# A fitted model's guesses for possibly hypothetical materials (not calculations)

Ba2PtIn3 (Cm); ML-r2SCAN meta-GGA; elastic constant (C13): 23 GPa